Estimates, from a fitted model

# ML-estimated formation enthalpy [eV/atom]; ML-estimated bulk modulus [GPa]; ML-estimated atomic volume [Å³]; ML-estimated Debye temperature [K]
C₄Cs₂O₅ is -1.25 20 18.02 192
Au₃Y is -0.66 110 19.31 186
Ni₄Y₃ (space group R3̄, no. 148) is -0.45 90 18.21 264
YMnPd4 is -0.67 140 16.73 289
Nb₂Ni is -0.15 200 15.61 357
trimanganese diphosphide (Mn₃P₂) is -0.56 100 13.02 433
H₂₄NiO₁₈Sb₂ is -1.12 32 8.38 409
Na3Ni2AsF12 is -2.55 48 12.62 366
CaMg₂P₂ (space group P3̄m1, no. 164) is -1.12 58 21.7 469
Rh₆Yb is -0.24 200 15.46 363
CoEuO₃ is -2.42 180 10.76 441
CuTe₃ is -0.05 37 27.5 188
BaP is -1.18 37 33.2 223
Bi₂Se₁.₆Te₁.₄ is -0.23 41 31.0 173
Dy₃Tl is -0.35 53 27.9 169
H2MoO4 is -1.53 29 11.37 316
ErO₃Sc is -3.94 180 12.17 512
CuKSe₂ is -0.67 23 25.6 187
ClLaN₂Sr₂ is -1.64 62 22.0 283
La4Si20Ni11 is -0.58 140 15.25 493
AlCs₂H₅ is -0.33 14 20.5 206
Bi₂₅CoO₃₉ is -1.23 59 16.30 232
rhenium(II) oxide (ReO) is -0.88 290 11.09 400
F₈I₂Na₂NbTm₂ is -3.18 37 18.81 221
Al₄Au₃Ga₉Tb₂ is -0.45 90 18.48 275
Ba₁₂Cl₁₈DyO₆Rh is -2.85 37 27.0 213
Rh₁₁Zr₉ is -0.83 160 17.30 217
CuAs₀.₉₅Bi₀.₀₅O₅.₅H₄ (space group P1̄, no. 2) is -1.12 41 9.76 376
Ag₉In₂Ni₄Si₃Zr₄ is -0.37 130 16.53 285
Ga₁₃Mg is -0.07 58 18.73 267
GaV is -0.30 140 14.27 444
PtBr2 (space group P-3m1) is -0.33 19 26.8 124